Machine-learning estimates, not calculations

[ML-predicted r2SCAN+rVV10] film of Ir(111) on YVO₄(100) (zircon structure) (remark: this method failed a lab check: a work of adhesion's change between two substrates): work of separation = 0.99 J/m²
[ML-predicted r2SCAN+rVV10] α-Co₂Si(100) grown on tetragonal Ta₂Ni(110): work of separation = 5.96 J/m²
[ML-predicted r2SCAN+rVV10] Pm-3m TmIn3(110) on P63/mmc Hf(10-10): work of separation = 2.74 J/m²
[ML-predicted r2SCAN+rVV10] R-3m B13C2(01-15) on I41/amd Sn(101): work of separation = 1.83 J/m²
[ML-predicted r2SCAN+rVV10] B32 LiGa(110) grown on orthorhombic RuGa₂(010) (remark: this method failed a lab check: work of separation): work of separation = 2.12 J/m²
[ML-predicted r2SCAN+rVV10] α-SeO₂(100) grown on rhombohedral Ga₂O₃(0001): work of separation = 0.54 J/m²
[ML-predicted r2SCAN+rVV10] rhombohedral BaNiF₆(101̄0) grown on polar orthorhombic ZrO₂(100): work of separation = 0.66 J/m²
[ML-predicted r2SCAN+rVV10] P4/mbm Hf3Si2(100) on P21/c LaVO4(001) (remark: this method failed a lab check: work of separation): work of separation = 2.63 J/m²
[ML-predicted r2SCAN+rVV10] orthorhombic PdGe(101) grown on tetragonal Mo₂B(101): work of separation = 3.59 J/m²
[ML-predicted r2SCAN+rVV10] Fm-3m TaN(100) on Cmcm SrSn(001): work of separation = 1.19 J/m²
[ML-predicted r2SCAN+rVV10] AlB2-type ThNi₂(101̄1) grown on tetragonal Pd₄S(001): work of separation = 3.83 J/m²
[ML-predicted r2SCAN+rVV10] orthorhombic Sr₃GeO(010) grown on orthorhombic MgSiN₂(010): work of separation = 1.64 J/m²
[ML-predicted r2SCAN+rVV10] cubic LaMg(100) grown on cubic HfRu(100): work of separation = 3.75 J/m²
[ML-predicted r2SCAN+rVV10] I4/mcm Mo5Si3(101) on R-3m PdCoO2(0001): work of separation = 5.44 J/m²
[ML-predicted r2SCAN+rVV10] Pm-3m YPd3(111) on I-42d CuInSe2(103) (remark: this method failed a lab check: work of separation): work of separation = 1.99 J/m²
[ML-predicted r2SCAN+rVV10] cubic Co₃O₄(111) grown on α-Li₂O(111): work of separation = 1.78 J/m²
[ML-predicted r2SCAN+rVV10] cubic PdCu₃(100) grown on tetragonal PdHg(110): work of separation = 2.74 J/m²
[ML-predicted r2SCAN+rVV10] monoclinic Co₂Al₉(101) grown on hexagonal AlN(0001)B (remark: this method failed a lab check: work of separation): work of separation = 2.97 J/m²
[ML-predicted r2SCAN+rVV10] I-42m V3S(100) on P63/mmc MnAs(10-10): work of separation = 2.53 J/m²
[ML-predicted r2SCAN+rVV10] C49 ZrSi₂(001) grown on hexagonal TaB₂(101̄1): work of separation = 2.57 J/m²
[ML-predicted r2SCAN+rVV10] B2 NdCd(100) grown on tetragonal AuI(001) (remark: this method failed a lab check: work of separation): work of separation = 1.48 J/m²
[ML-predicted r2SCAN+rVV10] Pm-3m LaSn3(100) on P4/mmm CoPt(001): work of separation = 3.24 J/m²
[ML-predicted r2SCAN+rVV10] P4/mbm Nb3B2(110) on P-3m1 MgBr2(0001) (remark: this method failed a lab check: work of separation): work of separation = 0.51 J/m²
[ML-predicted r2SCAN+rVV10] orthorhombic PdSi(111) grown on GaSe(0001) (P6₃/mmc) (remark: this method failed a lab check: work of separation): work of separation = 0.63 J/m²
[ML-predicted r2SCAN+rVV10] Pm-3n Mo3Ge(100) on I41/amd MoB(001): work of separation = 4.13 J/m²
[ML-predicted r2SCAN+rVV10] hexagonal CaAgP(101̄0) grown on hexagonal CdSe(101̄0): work of separation = 1.37 J/m²
[ML-predicted r2SCAN+rVV10] apatite Ca₅P₃O₁₂F(0001) grown on tetragonal CdAs₂(100): work of separation = 0.66 J/m²
[ML-predicted r2SCAN+rVV10] α-Ta(100) grown on B2 YbIn(100): work of separation = 3.09 J/m²
[ML-predicted r2SCAN+rVV10] cubic CoAl(100) grown on cubic ThN(111): work of separation = 4.99 J/m²
[ML-predicted r2SCAN+rVV10] cubic HfPdSn(110) grown on rhombohedral InSe(0001): work of separation = 0.82 J/m²
[ML-predicted r2SCAN+rVV10] hexagonal Ti₂InN(0001) grown on cubic CdTe(110) (remark: this method failed a lab check: work of separation): work of separation = 2.2 J/m²
[ML-predicted r2SCAN+rVV10] film of Be(0001) on WC-terminated W₂C(110) (ζ-Fe2N structure) (remark: this method has passed no lab check, and failed one on pairs that react): work of separation = 3.75 J/m²